Machine-learning estimates, not calculations

## polar orthorhombic HfO2, Lu at a Hf site next to N substituting for O
ML-estimated HSE06 results
remark: shallow levels aren't counted
transition level below conduction band (+4/+2): 4.89 eV

## HfZrO4 (Pc), Ag on Hf's site next to Mg on Zr's site, an ordered alloy
surrogate HSE06 results
binding energy (attraction positive) for Ag_Hf(0) + Mg_Zr(0) → Ag_Hf–Mg_Zr(0): 1.27 eV

## wurtzite BeO, substitutional B on the Be site and a single Ca atom replacing Be side by side
ML-predicted HSE06 results
E_B (neutral): 0.71 eV

## 2H-AlN, In_Al-Zn_Al complex
surrogate HSE06 results
binding energy (positive if they attract) (In_Al(0) + Zn_Al(+1) → In_Al–Zn_Al(+1)): 0.01 eV

## CaF2 (Fm-3m), Au atom at an interstitial site [+2], fluorite-type
ML-r2SCAN results
migration enthalpy: 1.57 eV

## α-Al2O3 (R-3c), complex of Ge occupying one Al site and Fe on the Al sublattice at nearest-neighbour separation
ML-HSE06 results
reaction energy gain for Fe_Al(-1) + Ge_Al(+1) → Fe_Al–Ge_Al(0): 0.64 eV

## zinc-blende CdTe, Au interstitial [+3]
ML-estimated r2SCAN results
diffusion barrier: 0.84 eV

## SiC (P63mc), Cd_Si + V_Si complex carrying total charge -1, 4H
ML-r2SCAN results
activation energy for migration: 3.81 eV

## rock-salt MgO, Sc-on-Mg substitution next to one Y atom in place of a host Mg atom
ML-predicted HSE06 results
complex binding energy, Sc_Mg(0) + Y_Mg(+1) → Sc_Mg–Y_Mg(+1): 0.18 eV

## BN (F-43m), C replacing a B atom next to Sc replacing a B atom
surrogate HSE06 results
binding energy (positive if they attract) (C_B(+1) + Sc_B(0) → C_B–Sc_B(+1)): 0.32 eV

## monoclinic ZrO2, nearest-neighbour configuration of a single Na atom replacing Zr and one P atom in place of a host Zr atom
surrogate HSE06 results
binding energy of the pair in charge state 0: 1.29 eV

## α-GaN, N vacancy as a nearest neighbour of Ag on the Ga sublattice
ML-predicted HSE06 results
remark: shallow levels aren't counted
+2/+1 level below the conduction band minimum: 3.11 eV

## quartz-type GeO2, mobile interstitial P carrying total charge +1
estimated HSE06 results
hopping barrier for long-range diffusion: 1.47 eV

## 2H-WSe2, N_Se-P_Se complex
ML-predicted HSE06 results
remark: shallow levels aren't counted
0/-1 level, VBM-referenced: 0.47 eV

## TiSi2, Br(Si) diffusing via V(Si), C54
ML-estimated r2SCAN results
migration barrier: 1.11 eV

## bulk 2H-WS2, mobile interstitial Mo, q = +2
surrogate r2SCAN results
migration barrier: 1.31 eV

## hexagonal La2O3, Ca_La-Y_La pair
ML-predicted HSE06 results
binding energy with pair and constituents neutral: 0.17 eV

## rhombohedral LaAlO3 (R-3c), C at an O site paired with an extra, interstitial Al atom
surrogate HSE06 results
binding energy (positive if they attract) (Fermi level at mid-gap): 1.72 eV

## SnO2 (P42/mnm), Ag hopping via vacancies, rutile, on Sn's site, paired with a vacancy of Sn, charge -6
ML-predicted HSE06 results
diffusion barrier: 2.08 eV

## YOF, C on interstitial sites, q = +2, rhombohedral
surrogate r2SCAN results
migration barrier: 1.13 eV

## bixbyite indium(III) oxide, vanadium interstitial next to indium-site hafnium
ML-HSE06 hybrid DFT results
remark: shallow levels aren't counted
transition level above valence band (+3/+2): 1.98 eV

## Ga2O3 (C2/m), Cu hopping via vacancies, β-phase, on Ga's site, paired with a vacancy of Ga, charge -4
estimated HSE06 results
hopping barrier for long-range diffusion: 1.98 eV

## TiN (Fm-3m), Cr migration by the vacancy mechanism, rock-salt, on N's site, paired with a vacancy of N
ML-predicted r2SCAN results
long-range migration barrier: 3.67 eV

## ZrSiO4 (I41/amd), Cd on Si's site next to Ge on Si's site
estimated HSE06 results
complex binding energy, Cd_Si(+1) + Ge_Si(0) → Cd_Si–Ge_Si(+1): 0.15 eV